Estimated by a model fitted to DFT

P63/mmc Cr2AlC(0001) on I41/amd Zr9S2(101) by ML-predicted r²SCAN+rVV10 => work of separation 4 J m⁻²
R-3 MgTiO3(01-12) with a Cmcm ZrSi(001) overlayer by ML-predicted r²SCAN+rVV10 (remark: this method failed a lab check: work of separation) => work of separation 2 J m⁻²
R-3c Al2O3(01-12) with an Immm Ti3B4(001) overlayer by ML-predicted r²SCAN+rVV10 (remark: this method failed a lab check: work of separation) => work of separation 1.7 J m⁻²
Im-3m W(110) on R-3m Sr2NI(10-14) by ML-predicted r²SCAN+rVV10 (remark: this method failed a lab check: work of separation) => work of separation 1.2 J m⁻²
Fm-3m Pd(110) on P-6m2 InSe(0001) by ML-predicted r²SCAN+rVV10 (remark: this method failed a lab check: work of separation) => work of separation 1.2 J m⁻²
C2/c Nb2O5(100) with a Pnma Ca2Si(001) overlayer by ML-predicted r²SCAN+rVV10 => work of separation 1.3 J m⁻²
Pbcn V2C(110) on Fd-3m C(100) by ML-predicted r²SCAN+rVV10 (remark: this method failed a lab check: work of separation) => work of separation 5.1 J m⁻²
Cmcm InI(001) with an I41md NbAs(101) overlayer by ML-predicted r²SCAN+rVV10 (remark: this method failed a lab check: work of separation) => work of separation 1 J m⁻²
Fd-3m LaRh2(110) with a Fm-3m Ag(111) overlayer by ML-predicted r²SCAN+rVV10 => work of separation 2.3 J m⁻²
Fm-3m CdF2(111) with an I4/mmm Sr4As2O(001) overlayer by ML-predicted r²SCAN+rVV10 => work of separation 0.9 J m⁻²
C2/m Nb6C5(021) with a P63/mmc Ti2InN(0001) overlayer by ML-predicted r²SCAN+rVV10 => work of separation 3.9 J m⁻²
Cmcm InI(010) with a P4/mmm TiAlN2(110) [rock salt (100)] overlayer by ML-predicted r²SCAN+rVV10 (remark: this method failed a lab check: work of separation) => work of separation 0.6 J m⁻²